Surrogate-model predictions

formula; symmetry; system; functional; result
cubic GaAs; -; Co_i interstitial paired with a Ni atom at an interstitial site; surrogate HSE06; pair binding energy (Co_i(+1) + Ni_i(0) → Co_i–Ni_i(+1)) 0.16 eV
monoclinic HfO2; -; As_Hf substitutional defect and the V_O defect on neighbouring sites; surrogate HSE06; binding energy with pair and constituents neutral 2.53 eV
α-Al2O3; R-3c; Cl on O's site next to interstitial N; surrogate HSE06; pair binding energy for a Fermi level at the valence band's top -0.63 eV
4H-SiC; P63mc; 1NN complex of Mg occupying one Si site with the As_Si substitutional defect; ML-estimated HSE06; binding energy (positive if they attract) (Fermi level at the valence band's top) -0.15 eV
bixbyite In2O3; -; Ga_In substitutional defect adjacent to the Sc-on-In substitution; ML-HSE06; Fermi-level-dependent binding energy at the host's own trapped hole's level 0.05 eV
rutile SnO2; -; C_O-V_O complex; surrogate HSE06; binding energy in the neutral charge state 1.83 eV
α-quartz GeO2; -; Na_i defect paired with a single Mn atom replacing Ge at nearest-neighbour distance; surrogate HSE06; binding energy for E_F pinned at the host's own trapped hole's level -0.61 eV
β-Si3N4; -; nearest-neighbor pair of a K atom at an interstitial site and a vacancy on the Si site; surrogate HSE06; pair binding energy (v_Si(-4) + K_i(+1) → v_Si–K_i(-3)) 4.72 eV
wurtzite ZnO; P63mc; In on Zn's site next to interstitial Na; ML-HSE06; Fermi-level-dependent binding energy at the valence band's top -0.48 eV
wurtzite AlN; -; V_N-Be_i complex; ML-estimated HSE06; pair binding energy for a Fermi level at the conduction band's bottom 2.19 eV
fluorite CaF2; -; Sn_Ca substitutional defect as a nearest neighbour of Sc occupying one Ca site; ML-predicted HSE06; defect-pair binding energy for Sc_Ca(+1) + Sn_Ca(+2) → Sc_Ca–Sn_Ca(+3) -0.49 eV
tetragonal SrTiO3; -; Re_Ti-V_Ti complex; ML-HSE06; binding energy with the Fermi level at mid-gap 0.8 eV